Machine-learning estimates, not calculations

When a P atom occupying a Hf lattice site paired with N in an interstitial position in m-hafnium dioxide is calculated with estimated DFT-HSE06, the binding energy of the complex (positive if bound) for P<sub>Hf</sub><sup>•</sup> + N<sub>i</sub><sup>•</sup> ⇌ (P<sub>Hf</sub>–N<sub>i</sub>)<sup>••</sup> is 1.25 eV. When a Nb atom occupying a Cd lattice site paired with H in an interstitial position in cubic cadmium(II) telluride is calculated with estimated DFT-HSE06, the binding energy of the complex (positive if bound) for Nb<sub>Cd</sub><sup>•</sup> + H<sub>i</sub><sup>•</sup> ⇌ (Nb<sub>Cd</sub>–H<sub>i</sub>)<sup>••</sup> is -0.12 eV. When an In atom occupying a Si lattice site paired with a Nb atom occupying a Si lattice site in 4H-carborundum in #186 is calculated with ML-DFT-HSE06, the binding energy of the complex (positive if bound) for In<sub>Si</sub>′ + Nb<sub>Si</sub>′ ⇌ (In<sub>Si</sub>–Nb<sub>Si</sub>)′′ is -0.38 eV. We ran ML-estimated DFT-HSE06 on a N atom occupying an O lattice site paired with a Re atom occupying a Zr lattice site in ordered Hf<sub>0.5</sub>Zr<sub>0.5</sub>O<sub>2</sub> in #7 (chemically ordered alloy) and found that its binding energy of the complex (positive if bound) for N<sub>O</sub>′ + Re<sub>Zr</sub><sup>•••</sup> ⇌ (N<sub>O</sub>–Re<sub>Zr</sub>)<sup>••</sup> is 1.66 eV. When Be in an interstitial position paired with K in an interstitial position in diamond-cubic germanium is calculated with ML-DFT-HSE06, the binding energy of the complex (positive if bound) for Be<sub>i</sub><sup>×</sup> + K<sub>i</sub><sup>•</sup> ⇌ (Be<sub>i</sub>–K<sub>i</sub>)<sup>•</sup> is 0.46 eV. We ran ML-DFT-HSE06 on a Cl atom occupying an O lattice site paired with K in an interstitial position in m-zirconium oxide and found that its binding energy of the complex (positive if bound) for Cl<sub>O</sub>′ + K<sub>i</sub><sup>•</sup> ⇌ (Cl<sub>O</sub>–K<sub>i</sub>)<sup>×</sup> is 0.52 eV. We ran ML-DFT-HSE06 on a Si atom occupying an Al lattice site paired with a Sr atom occupying an Al lattice site in wurtzite aluminium nitride in #186 and found that its binding energy of the complex (positive if bound) for neutral defects is 5.15 eV. When a W atom occupying a Ga lattice site paired with a W atom occupying an In lattice site in indium gallium zinc oxide in #10 (chemically ordered alloy) is calculated with estimated DFT-HSE06, the binding energy of the complex (positive if bound) for W<sub>Ga</sub><sup>••</sup> + W<sub>In</sub><sup>••</sup> ⇌ (W<sub>Ga</sub>–W<sub>In</sub>)<sup>••••</sup> is -0.87 eV. We ran ML-predicted DFT-HSE06 on a Be atom occupying a Ga lattice site paired with a K atom occupying a Ga lattice site in beta-gallia and found that its binding energy of the complex (positive if bound) for neutral defects is 1.48 eV. When a N atom occupying an O lattice site paired with Be in an interstitial position in α-tin(II) oxide in #129 is calculated with ML-estimated DFT-HSE06, the binding energy of the complex (positive if bound) for N<sub>O</sub>′ + Be<sub>i</sub><sup>••</sup> ⇌ (N<sub>O</sub>–Be<sub>i</sub>)<sup>•</sup> is 0.97 eV. We ran ML-estimated DFT-HSE06 on a single vacancy paired with Na in an interstitial position in diamond cubic elemental silicon and found that its binding energy of the complex (positive if bound) for V<sub>Si</sub><sup>×</sup> + Na<sub>i</sub><sup>•</sup> ⇌ (V<sub>Si</sub>–Na<sub>i</sub>)<sup>•</sup> is 0.53 eV. When a Mo atom occupying a La lattice site paired with Ni in an interstitial position in rhombohedral lanthanum aluminum oxide is calculated with estimated DFT-HSE06, the binding energy of the complex (positive if bound) for Fermi energy at the conduction band edge is 1.74 eV. We ran estimated DFT-HSE06 on B on Ga's site next to Zr on Ga's site in wurtzite GaN in P63mc and found that its binding energy of the complex (positive if bound) for Fermi energy at the conduction band edge is 0.16 eV. When a Zr atom occupying an Al lattice site paired with N in an interstitial position in theta-aluminium oxide is calculated with ML-DFT-HSE06, the binding energy of the complex (positive if bound) for Fermi energy at the valence band edge is -1.2 eV. When a Zn atom occupying a Ti lattice site paired with H in an interstitial position in anatase titanium(IV) oxide in #141 is calculated with ML-estimated DFT-HSE06, the binding energy of the complex (positive if bound) for Zn<sub>Ti</sub><sup>×</sup> + H<sub>i</sub><sup>•</sup> ⇌ (Zn<sub>Ti</sub>–H<sub>i</sub>)<sup>•</sup> is 0.34 eV. We ran ML-estimated DFT-HSE06 on a Cl atom occupying a S lattice site paired with a Te atom occupying a S lattice site in molybdenite (molybdenum(IV) sulfide) in #194 and found that its binding energy of the complex (positive if bound) for Fermi energy at mid-gap is 0.02 eV. We ran ML-estimated DFT-HSE06 on a Ga atom occupying a Si lattice site paired with a K atom occupying a Hf lattice site in zircon-type hafnium(IV) silicate and found that its binding energy of the complex (positive if bound) for Ga<sub>Si</sub>′ + K<sub>Hf</sub>′′ ⇌ (Ga<sub>Si</sub>–K<sub>Hf</sub>)′′′ is -0.34 eV. When Cu on Ge's site next to Zr on Ge's site in rutile GeO2 in P42/mnm is calculated with ML-estimated DFT-HSE06, the binding energy of the complex (positive if bound) for Cu<sub>Ge</sub><sup>×</sup> + Zr<sub>Ge</sub><sup>×</sup> ⇌ (Cu<sub>Ge</sub>–Zr<sub>Ge</sub>)<sup>×</sup> is 0.27 eV. We ran ML-predicted DFT-HSE06 on Mg on Sr's site next to Sc on Ti's site in tetragonal SrTiO3 in I4/mcm and found that its binding energy of the complex (positive if bound) for Mg<sub>Sr</sub><sup>×</sup> + Sc<sub>Ti</sub>′ ⇌ (Mg<sub>Sr</sub>–Sc<sub>Ti</sub>)′ is -0.05 eV.